Properties predicted by machine learning for materials that may not exist (not calculations)

[ML-r2SCAN] Hf4Ga2Fe8SiMo2 (Cm): elastic constant C11 = 277 GPa
[ML-r2SCAN] Zr5TiN6 (C2/m): elastic constant C11 = 469 GPa
[ML-r2SCAN] Pt2Se3 (C2/m): elastic constant C11 = 92 GPa
[ML-r2SCAN+U] Ce(CO3)Ca (P-62c): elastic constant C11 = 165 GPa
[ML-r2SCAN] zirconium cobalt arsenide (Zr2CoAs) (Amm2): elastic constant C11 = 230 GPa
[ML-r2SCAN+rVV10] Mg2GaSi4GeTe9W6 (P-1): elastic constant C11 = 144 GPa
[ML-r2SCAN+rVV10] barium strontium platinum selenide (Ba11SrPt2Se10) (Cmmm): elastic constant C11 = 81 GPa
[ML-r2SCAN] La-Pt compound LaPt5 (P6/mmm): elastic constant C11 = 285 GPa
[ML-r2SCAN+rVV10] AgSc3 (R-3m): elastic constant C11 = 118 GPa
[ML-r2SCAN] La-Sc-Zn compound La2Sc3Zn (Cm): elastic constant C11 = 74 GPa
[ML-r2SCAN] dysprosium thallium fluoride (Dy3TlF2) (P1): elastic constant C11 = 102 GPa
[ML-r2SCAN] barium silver gold germanide (Ba2AgAu4Ge3) (P-4m2): elastic constant C11 = 115 GPa
[ML-r2SCAN] strontium dialuminate (Pmn2_1): elastic constant C11 = 90 GPa
[ML-r2SCAN+rVV10] CsAuGeS4 (P42/mnm): elastic constant C11 = 25 GPa
[ML-r2SCAN] iridium indium nitride (Ir3InN) (Pm-3m): elastic constant C11 = 446 GPa
[ML-r2SCAN] Li-Pd-Au compound Li3PdAu2 (P-3m1): elastic constant C11 = 127 GPa
[ML-r2SCAN] La2Mg7Cu7Si7Ag (Fm-3): elastic constant C11 = 166 GPa
[ML-r2SCAN] ScBiPOsO9 (P1): elastic constant C11 = 159 GPa
[ML-r2SCAN] CaZnGeRh (P4/nmm): elastic constant C11 = 141 GPa
[ML-r2SCAN] PdAg4Au4 (I4/mmm): elastic constant C11 = 185 GPa
[ML-r2SCAN] Sc-Ir-Zn compound Sc2IrZn (Fm-3m): elastic constant C11 = 180 GPa
[ML-r2SCAN] Na3Zr2V3Cu3Se7 (P4mm): elastic constant C11 = 110 GPa
[ML-r2SCAN] Sr2La2Zn5Ga2Pd5 (I4/mmm): elastic constant C11 = 115 GPa
[ML-r2SCAN] Al-Nb-Pt compound AlNb2Pt (P4_2/mmc): elastic constant C11 = 361 GPa
[ML-r2SCAN+rVV10] bismuth diselenide (P-3m1): elastic constant C11 = 68 GPa
[ML-r2SCAN] europium rhodium nickel oxide (EuRhNiO6) (P312): elastic constant C11 = 257 GPa
[ML-r2SCAN] Hf-Mo-Pt compound Hf6MoPt (I4/mmm): elastic constant C11 = 209 GPa
[ML-r2SCAN] TiNi2Rh5 (I4/mmm): elastic constant C11 = 360 GPa
[ML-r2SCAN] Cs2U3O8(OsO3)2 (P-1): elastic constant C11 = 107 GPa
[ML-r2SCAN] dysprosium aluminum silicide (DyAl2Si2) (I4/mmm): elastic constant C11 = 137 GPa
[ML-r2SCAN] Ca3Al15Cu5Rh3 (Immm): elastic constant C11 = 190 GPa
[ML-r2SCAN+U+rVV10] Zr2OF8 (P1): elastic constant C11 = 75 GPa